Machine-learning estimates, not calculations

We ran surrogate HSE06 on the Cu_i-F_i complex in monoclinic HfO2 [P21/c] and found that its Fermi-level-dependent binding energy at the conduction band's bottom is 0.22 eV.